# Estimates from a network trained on simulations for materials that may not exist (not first-principles results)

Calculations on monolayer GaS on TaN(100) with ML-r2SCAN+rVV10 yield a unrelaxed work of separation of 2.09 J/m².